The (010) surface of CaSrScGaSnO3 [Pbcm] was studied in ML-DFT-r2SCAN, where its surface energy equals 0.78 J/m2.
Within ML-DFT-r2SCAN, the (110) BaCaNi4 surface [F-43m] is found to have a surface energy of 0.82 J/m2.
Within ML-DFT-r2SCAN, the (11-1) Sr3Ca3Tm4Te6S6 surface [P-1] is found to have a surface energy of 0.45 J/m2.
the (20-21) CsAu5Ga9 surface [P63/mmc] was studied in ML-DFT-r2SCAN, where its surface energy equals 0.64 J/m2.
the (001) CaScRh surface [P4/nmm] was studied in ML-DFT-r2SCAN, where its surface energy equals 0.40 J/m2.
Within ML-r2SCAN+rVV10, the (100) RuSe2 surface [Pa-3] is found to have a surface energy of 1.35 J/m2.
Within ML-DFT-PBEsol, the (21-31) PuRu3B2 surface [P6/mmm] is found to have a surface energy of 2.61 J/m2.
the (0001) KCr2S3 surface [P-3m1] was studied in ML-DFT-r2SCAN, where its surface energy equals 0.53 J/m2.
Within ML-DFT-r2SCAN, the (010) Rh2AgSn2 surface [C2/m] is found to have a surface energy of 1.19 J/m2.
The (100) surface of ScVCu4Al2 [I41/amd] was studied in ML-DFT-r2SCAN, where its surface energy equals 1.73 J/m2.
The (201) surface of AsO3 [P21/m] was studied in ML-r2SCAN+rVV10, where its surface energy equals 0.30 J/m2.
Within ML-DFT-r2SCAN, the (21-31) BaPd3Rh2 surface [P6/mmm] is found to have a surface energy of 1.35 J/m2.